Compound & Theory & Remark & Schottky barrier height for electrons [eV] \\
\hline
Sc$_{3}$In/3C-SiC(110) & ML-r²SCAN with HSE06 band edges & this method failed a lab check & 0.49 \\
VNi$_{2}$Ga/AlGaN$_{2}$(10$\bar{1}$0) & ML-r²SCAN with HSE06 band edges & this method failed a lab check & 1.77 \\
YGa$_{6}$/diamond(111) & ML-r²SCAN with HSE06 band edges & this method failed a lab check & 4.28 \\
Ir/ZnO(10$\bar{1}$0) & ML-r²SCAN with HSE06 band edges & this method failed a lab check & 0.41 \\
NbB$_{2}$/Si(111) & ML-r²SCAN with HSE06 band edges & this method failed a lab check & 0.51 \\
YIr$_{2}$/Si(111), with segregated Mo & ML-r²SCAN with HSE06 band edges & this method failed a lab check & 0.55 \\
TiAl$_{2}$/GaAs(110) & ML-r²SCAN with HSE06 band edges & this method failed a lab check & 0.40 \\
Ni$_{4}$B$_{3}$/Si(001), with segregated Li & ML-r²SCAN with HSE06 band edges & this method failed a lab check & 0.43 \\
TiAl$_{3}$/GaAs(001) & ML-r²SCAN with HSE06 band edges & this method failed a lab check & 0.44 \\
Mo8P5 on GaSb(110) & ML-r²SCAN with HSE06 band edges & this method failed a lab check & 0.38 \\
MoPt$_{2}$Si$_{3}$/GaN(000$\bar{1}$) & ML-r²SCAN with HSE06 band edges & this method failed a lab check & 0.65 \\
Nb$_{3}$Pt/ZnO(000$\bar{1}$) & ML-r²SCAN with HSE06 band edges & this method failed a lab check & 0.20 \\
GdB6 on Si(001), with segregated Te & ML-r²SCAN with HSE06 band edges & this method failed a lab check; 4f levels left out & 0.29 \\
PtBi/AlGaN$_{2}$(0001) & ML-r²SCAN with HSE06 band edges & this method failed a lab check & 1.63 \\
PdSn$_{4}$/AlAs(110) & ML-r²SCAN with HSE06 band edges & this method failed a lab check & 0.99 \\
YGe/3C-SiC(110) & ML-r²SCAN with HSE06 band edges & this method failed a lab check & 0.68 \\
TiZn3 on N-terminated diamond(110) & ML-r²SCAN with HSE06 band edges & this method failed a lab check & 2.58 \\
Hf2Si on AlAs(001) & ML-r²SCAN with HSE06 band edges & this method failed a lab check & 0.75 \\
TaAl3 on ZnO(0001) & ML-r²SCAN with HSE06 band edges & this method failed a lab check & -0.64 \\
Nb2Se on InGaAs2(110) & ML-r²SCAN with HSE06 band edges & this method failed a lab check & -0.04 \\
GdB$_{6}$/AlGaSb$_{2}$(001) & ML-r²SCAN with HSE06 band edges & this method failed a lab check; 4f levels left out & 0.40 \\
YB2 on Ga2AsSb(001) & ML-r²SCAN with HSE06 band edges & this method failed a lab check & -0.02 \\
ErH2/AlN(10-10) & ML-r²SCAN with HSE06 band edges & this method failed a lab check; 4f levels left out & 2.21 \\
YB12 on GaAs(110) & ML-r²SCAN with HSE06 band edges & this method failed a lab check & 0.43 \\